All results below come from a machine-learned surrogate that estimates what the named method would give; none is a calculation or measurement. Some random noise has been added.

Checked the surrogate DFT-HSE06 Eb (neutral pair from neutral constituents, isolated defects minus complex) for substitutional Nb neighboring substitutional Mn in Si and got about 2.7 eV.
In the case of the silver interstitial placed at the BaGe-on-Si(100) interface (remark: an idealized interface), the interface segregation energy (referenced to the dopant inside the semiconductor, negative if the best interface site attracts it) from surrogate DFT-r2SCAN is -2.2 eV.
Modelling Cr_Ge–Cr_i in zincblende Si0.5Ge0.5 (an ordered alloy) with surrogate DFT-HSE06, one finds that the binding energy (positive if they attract) (between neutral defects) is 2.7 eV.
The surrogate DFT-r2SCAN data give the segregation energy per atom (most stable interface position minus a position inside the semiconductor) for a single vanadium interstitial at an interface site in the TiSi (FeB type)/Ge(111) stack (remark: an idealized interface) as -2.39 eV.
Within surrogate DFT-HSE06, the binding energy (positive if they attract) (between neutral defects) for B on Al's site next to F on O's site in α-Al2O3 (R-3c) comes to 2.1 eV.
For the stepwise interstitial binding energy for an extra nitrogen atom between lattice sites bound to a vacancy whose nearest neighbours include four Te in Si-I (remark: all defects neutral), the surrogate DFT-HSE06 value is 1.2 eV.
For a carbon atom occupying an oxygen lattice site neighboring interstitial sodium in theta-Al2O3, the binding energy (positive if they attract) (between neutral defects) at the surrogate DFT-HSE06 level of theory is about 2.9 eV.
According to surrogate DFT-HSE06, the interstitial-to-cluster binding energy for the defect in diamond-cubic germanium made by adding gold at an interstitial site to the vacancy-centred SbV cluster (remark: all defects neutral) equals 4.1 eV.
As for a cluster of three Bi and one N substituted next to a vacancy in diamond-cubic Ge (Fd-3m), the total binding energy (fully separated minus clustered, neutral charge states throughout) with surrogate DFT-HSE06 comes out at 6.3 eV.
Within the surrogate DFT-HSE06 approximation, the association energy for neutral pair from neutral constituents (positive = bound) for a Pd interstitial defect adjacent to a B interstitial defect in Ge (germanium) takes the value about 1.7 eV.
Note on a single palladium interstitial at an interface site in the Zr2Cu/Si(111) stack (remark: an idealized interface): dopant segregation energy with surrogate DFT-r2SCAN is -1.9 eV.
Our surrogate DFT-HSE06 estimate of the attachment energy (one extra neutral interstitial joining a neutral cluster, positive if bound) for palladium at an interstitial site trapped by a cluster of one Sb substituted next to a vacancy in diamond cubic silicon (#227) is 3.45 eV.
For Al on Zn's site next to interstitial O in wurtzite ZnO (P63mc), the surrogate DFT-HSE06 binding energy (positive if they attract) (between neutral defects) is about 1.6 eV.
